These notes report only estimates from a machine-learned model of what the named methods would give, not calculations or measurements. Some random noise has been added.

According to ML-HSE06, the attachment energy (one extra neutral interstitial joining a neutral cluster, positive if bound) for a single titanium interstitial attached to a monovacancy with three Al substituted in its first shell in diamond-cubic germanium equals 2.6 eV.
The ML-HSE06 functional places the E_b (energy released on pairing) for neutral defects for Bi on Si's site next to interstitial Pd in diamond cubic Si (Fd-3m) at 0.2 eV.
The ML-HSE06 prediction for the overall binding energy of a complex of one vacancy and one Zn and two C on adjoining lattice sites in diamond-cubic Ge (remark: all defects neutral) is 1.07 eV.
Estimated total complex binding energy (summed formation energies of the neutral constituents minus that of the neutral cluster) for the vacancy-dopant cluster SeMg3V in diamond-cubic Ge (Fd-3m) (ML-HSE06): 5.5 eV.
The short answer is that the ML-HSE06 Eb for neutral pair from neutral constituents (energy released on pairing) for the Li_Si–P_Si center in zinc-blende Si₀.₅Ge₀.₅ (an ordered alloy) is 1.5 eV.
Method: ML-HSE06; property: total cluster binding energy; structure: a dopant-vacancy complex of composition CGe3V in Si (silicon) (remark: all defects neutral); value: 2.1 eV.
For the Nb_{Si}–Pd_{i} complex in diamond cubic Si (Fd-3m), the ML-HSE06 pair binding energy for neutral pair from neutral constituents (positive = bound) is about 2.18 eV.
If ML-HSE06 is used for an interstitial silver atom bound to the dopant-decorated vacancy Bi2V in Si (silicon), the resulting interstitial detachment energy (cost of moving the added interstitial far from the cluster, all species neutral) is about 2.9 eV.
Within the ML-HSE06 approximation, the overall binding energy for the dopant-decorated vacancy ZnSV in diamond cubic Si (Fd-3m) (remark: all defects neutral) takes the value 4.7 eV.
Next is the complex formed when platinum at an interstitial site joins a dopant-vacancy complex of composition B4V in diamond cubic Si (Fd-3m) (remark: all defects neutral), where ML-HSE06 puts the interstitial trapping energy at 3.87 eV.
The table lists the ML-HSE06 stepwise interstitial binding energy for the dopant-decorated vacancy Zn2V in α-Ge after capturing the Cl_i defect (remark: all defects neutral) as 3.6 eV.
For a pair made of a platinum atom occupying a germanium lattice site and a tantalum interstitial defect in zinc-blende Si<sub>0.5</sub>Ge<sub>0.5</sub> (ordered alloy structure), the binding energy (positive if they attract) (between neutral defects) at the ML-HSE06 level of theory is 1.8 eV.
The ML-HSE06 functional places the complex binding energy (positive means attraction) for neutral pair from neutral constituents for a pair made of germanium-site carbon and germanium-site fluorine (C(Ge)–F(Ge)) in zincblende SiGe (F-43m, ordered alloy phase) at 1.00 eV.
In this work, the incremental interstitial binding energy for the Si4V cluster in diamond-cubic germanium (Fd-3m, #227) with one zinc atom in an interstitial position attached (remark: all defects neutral) at the ML-HSE06 level is 4.89 eV.
With exchange and correlation described by ML-HSE06, the pairing energy (neutral defects, positive if bound) for iron in an interstitial position next to vanadium in an interstitial position in Ge is about 1.92 eV.
The predicted incremental binding energy (separate cluster and interstitial minus the combined complex, all neutral) for the complex formed when a single copper interstitial joins a monovacancy with two Bi substituted in its first shell in diamond cubic Si, using ML-HSE06, is about 2.9 eV.
